## amorphous Al73La27 oxynitride with 95% N
ML-r²SCAN+rVV10 results
remark: a learned potential made the glass
Young's modulus E: 150 GPa

## monoclinic Ca₂P₂S₆ (#12)
ML-r²SCAN+rVV10 results
conduction-band effective mass: 0.9 m₀

## monoclinic Sr₂Ge₂Se₅ (#14), N at the Se position, at the defect's most favorable μ limit
ML-r²SCAN+rVV10 with HSE06 band edges results
remark: further charges may be stable
defect formation energy at mid-gap: 2.3 eV

## amorphous Si89Ba11 oxynitride with 43% N
ML-r²SCAN with HSE06's shift results
remark: a learned potential made the glass; this method failed a lab check
estimated E_Tauc: 5.1 eV

## K2Na2Br2O (I4/mmm)
ML-r²SCAN results
effective hole mass: 4 m₀

## ScAsO4 (I41/amd), Zr on Sc's site, in the growth that favours it most
ML-r²SCAN with HSE06 band edges results
remark: further charges may be stable
defect formation energy at mid-gap: -0.2 eV

## PrBr₃ (10-10) on a PrB₆ (111) substrate
ML-r²SCAN+rVV10 results
remark: this method failed a lab check
work of separation W_sep: 0.3 J/m^2

## rhombohedral MgTh(SO₄)₂ (10-11) (#148), from the bulk band edges
ML-r²SCAN+U results
IP: 7.5 eV

## AlAs₁₋ₓPₓ (x = 0.4375)–GaAs heterointerface, coherently strained to (110)-oriented Ge
ML-HSE06 + spin-orbit coupling results
remark: this method failed a lab check
conduction band step from AlAs₀.₅₆₂₅P₀.₄₃₇₅ to GaAs: 0.0 eV

## InₓGa₁₋ₓAs (x = 0.1875)–AlₓGa₁₋ₓSb (x = 0.8125) heterointerface, coherently strained to (001)-oriented InP
ML-HSE06 + spin-orbit coupling results
remark: this method failed a lab check
valence band step from Al₀.₈₁₂₅Ga₀.₁₈₇₅Sb to In₀.₁₈₇₅Ga₀.₈₁₂₅As: -0.4 eV

## C17H15N3OSe (P-1)
ML-r²SCAN+rVV10 results
effective hole mass: 8 m₀

## monolayer PtS2 on TaSe2
ML-r²SCAN+rVV10 with HSE06 band edges results
remark: this method failed a lab check
Schottky barrier Φn: 1.3 eV